# Learned estimates of DFT results for real and hypothetical materials (not first-principles results)

Compound  Symmetry  Method  Shear modulus [GPa]
NdAu8Zr14  P-3m1  ML-r2SCAN+rVV10  47.7